Machine-learning estimates, not calculations

- Cmcm HfSi2(010) on P63/mmc La(0001): surrogate r2SCAN+rVV10 work of interfacial separation 2.9 J m⁻²
- AlAs(110) on top of Bi2In4S9(100): surrogate r2SCAN+rVV10 work of interfacial separation 0.8 J m⁻²